Machine-learning estimates, not calculations

3C-SiC, first-neighbour pair formed by a single Sn atom replacing C and S occupying one Si site
functional: ML-estimated HSE06
fixed-charge binding energy for S_Si(0) + Sn_C(0) → S_Si–Sn_C(0): 1.25 eV

monoclinic HfO2, P_Hf substitution next to substitutional S on the O sublattice
functional: ML-estimated HSE06
complex binding energy for total charge -3: 1.52 eV